Values estimated by a neural network for known or invented materials (not first-principles results)

ML-r2SCAN+rVV10 with HSE06 band edges run on Pd(001) on a LiCl(110) (rock salt structure) substrate finished: Schottky barrier Φn = 4.14 eV
ML-HSE06 with spin–orbit coupling run on AlSb/Al0.4375Ga0.5625Sb on AlSb(001) (remark: this method failed a lab check) finished: valence band step from Al0.4375Ga0.5625Sb to AlSb = -0.28 eV
ML-r2SCAN run on BaW on amorphous Al2O3 (remark: a learned potential made the glass) finished: unrelaxed work of adhesion = 2.08 J/m²
ML-r2SCAN run on rhombohedral Ga1 Li1 Se2 in R-3m finished: r2SCAN electronic dielectric constant = 8.3
ML-r2SCAN+D3 run on a-Sb0.5S0.32As0.18 (remark: a learned potential made the glass) finished: estimated band gap (tail states excluded) = 1.19 eV
ML-RPBE run on Pt (110) surface finished: ΔE_COOH* (RPBE) = -0.53 eV
ML-r2SCAN run on VNi2 deposited on InAlP2(001) finished: interface energy E_int = 0.32 J/m²
ML-r2SCAN run on tetragonal Ba2 In7 Pt1 (112) surface in P-4m2 finished: electron work function = 3.58 eV
ML-r2SCAN+U run on rhombohedral Mo1 Nb3 O24 P6 in R3 finished: average electron effective mass = 6.8 m_e
ML-r2SCAN with HSE06 band edges run on rhombohedral ordered Ga0.5Al0.5P in R3m, silicon atom occupying a gallium lattice site, growth conditions most conducive to defect formation (remark: further charges may be stable) finished: defect formation energy at mid-gap = 0.00 eV
ML-r2SCAN+rVV10 run on tetragonal Al1 Bi2 Si1 Te4 in I-42m finished: bulk modulus K = 29.3 GPa
ML-r2SCAN run on tetragonal Cu1 Sn2 Zr1 in P4/nmm, Cu–Sn antisite pair, charge: 0 finished: energy cost of swapping two nearby atoms = 1.41 eV
ML-r2SCAN+U run on monoclinic Ba1 Ni2 O6 Te1 (110) surface in C2/c, from the bulk band edges finished: ionization energy = 5.42 eV
ML-HSE06 with spin–orbit coupling run on GaAsSb (Sb fraction 0.6875)/InAlSb (In fraction 0.1875) on a (001) InAs substrate (remark: this method failed a lab check) finished: valence band step from In0.1875Al0.8125Sb to GaAs0.3125Sb0.6875 = 0.21 eV
ML-r2SCAN run on AgPd electrode on a-ZrO2 (remark: a learned potential made the glass; this method failed a lab check) finished: effective work function = 4.47 eV
ML-r2SCANh run on Sr29Sm2O32 in I4/mmm finished: static dielectric constant κ = 18.1